Estimated by a model fitted to DFT

1. HfO2 [Pca21], interstitial Ti with charge 0, polar orthorhombic: estimated r2SCAN kinetic barrier to long-range diffusion 2.21 eV